Provenance: each value below was estimated by a machine-learned model emulating the named method, and none was calculated or measured. Some random noise has been added.

Going by estimated HSE, the E_bind (neutral pair from neutral constituents, > 0 is attractive) for Mg on Si's site next to interstitial Mn in diamond cubic Si (Fd-3m) should be 2.0 eV.
Checked the estimated HSE binding energy (positive if they attract) (between neutral defects) for Ag on Sn's site next to interstitial Au in alpha-SnO (P4/nmm) and got 0.77 eV.
[estimated r²SCAN] The relaxed interfacial work of separation for NiAl (110) on B-terminated ZrB2 (0001) with fluorine at a dose of 5.8e14 cm^-2 between them (remark: not checked against measurements) is 1.7 J/m2.
As for the Ir (001)/LiYF4 (112) interface after the addition of 1.3e15 sulfur atoms per square centimetre (remark: not checked against measurements), the interfacial work of separation (both surfaces relaxed, impurity retained by the one that binds it more strongly) with estimated r²SCAN comes out at about 0.03 J/m2.
Within estimated r²SCAN, the interface segregation energy (lowest-energy interface site minus semiconductor bulk site) for interstitial aluminum at the interface that SiGe (110) forms with Mo (remark: an idealized interface) comes to -3.1 eV.
With the estimated r²SCAN functional, the segregation energy (dopant energy at the best interface site minus that inside the semiconductor) for one sulfur atom in place of a host Ge atom at an interface site in the ScPd/Ge (001) stack (remark: an idealized interface) works out to -3.7 eV.
Evaluating the binding energy (positive if they attract) (between neutral defects) for an Al–C defect pair (AlSi–CSi) in Si-I with estimated HSE gives 0.62 eV.
The pairing energy (neutral pair from neutral constituents, > 0 is attractive) for Bi on Al's site next to interstitial Pd in rhombohedral perovskite LaAlO3, according to estimated HSE, is about 1.3 eV.
